Surrogate-model predictions

Crystal  Space group  System  Functional  Remark  Result
m-hafnium oxide  -  defect pair of Be incorporated on the Hf sublattice and Ti incorporated on the Hf sublattice  surrogate DFT-HSE06  shallow levels aren't counted  (0/-2) transition level below the conduction band 4.24 eV
bixbyite indium oxide  #206  defect pair of La incorporated on the In sublattice and an In vacancy defect  ML-DFT-HSE06  shallow levels aren't counted  (0/-3) transition level below the conduction band 0.39 eV